crystal; space group; theory; enthalpy of formation [eV/atom]
La₃FeGa₃; C2/m, No. 12; ML-r²SCAN; -0.47